Rough figures, taken from calculations and perturbed at random

β-Si3N4, Ge replacing a Si atom next to Ti on the Si site by approximate HSE06 → pair binding energy for a Fermi level at mid-gap 0.01 eV
NiSi (Pnma), Ge_Ni–V_Ni pair, orthorhombic by approximate r2SCAN → migration enthalpy (along [0 1 0]) 2.46 eV
diamond (C), complex of N replacing a C atom and an O_C substitution by approximate HSE06 → binding energy for N_C(0) + O_C(0) → N_C–O_C(0) 3.58 eV
YF3 (Pnma), interstitial B atoms in the +3 charge state, orthorhombic by approximate r2SCAN → migration barrier (along [0 1 0]) 1.01 eV
monoclinic Ga2O3, nearest-neighbor pair of the gallium vacancy and zinc in place of one gallium atom by approximate HSE06 (remark: Zn_Ga–v_Ga(-4) may not be converged; Zn_Ga–v_Ga can rearrange into a lower defect; v_Ga can rearrange into a lower defect) → equilibrium binding energy at the conduction band's bottom -0.87 eV
SiC (F-43m), H_int [+1], 3C by approximate r2SCAN → migration barrier (in all three dimensions) 0.84 eV
HfO2, mobile interstitial Ru carrying total charge +1, monoclinic, unpaired electrons: 1 by approximate HSE06 → energy barrier for diffusion (excluding formation) (within the (1 0 0) plane) 3.11 eV
bixbyite In2O3, O atom at an interstitial site beside Ga substituting for In by approximate HSE06 → energy of the +2/+1 transition above the valence band top 0.52 eV